Estimated by a model fitted to DFT

| Formula | Symmetry | System | Method | Remark | Result |
|---|---|---|---|---|---|
| 4H-silicon carbide | P6_3mc, no. 186 | Mn_i–B_C pair | estimated DFT-HSE06 | shallow levels aren't counted | (0/1+) donor level below the conduction band 1.32 eV |
| monoclinic HfO2 | P21/c | F on O's site next to interstitial Na | surrogate DFT-HSE06 | shallow levels aren't counted | (1-/0) acceptor level below the conduction band 0.09 eV |
| α-beryllium oxide | - | Fe_i–S_O pair | ML-estimated DFT-HSE06 | shallow levels aren't counted | (2+/3+) triple donor level below the conduction band 7.98 eV |
| alpha-gallium nitride | - | F_i–S_N pair | ML-predicted DFT-HSE06 | shallow levels aren't counted | (0/2+) transition level below the conduction band 2.94 eV |
| α-alumina | - | Sc_Al–N_O pair | ML-estimated DFT-HSE06 | shallow levels aren't counted | (3+/4+) transition level below the conduction band 7.73 eV |
| disilicon dinitride oxide (Si2N2O) | Cmc2_1, no. 36 | V_Si–Ti_Si pair | surrogate DFT-HSE06 | shallow levels aren't counted | (0/1+) donor level below the conduction band 5.52 eV |
| α-quartz silica | - | Cu_i–I_O pair | surrogate DFT-HSE06 | shallow levels aren't counted | (0/2+) transition level below the conduction band 3.51 eV |
| 2H-molybdenum disulfide | - | N_i–C_S pair | estimated DFT-HSE06 | shallow levels aren't counted | (0/1+) donor level below the conduction band 1.14 eV |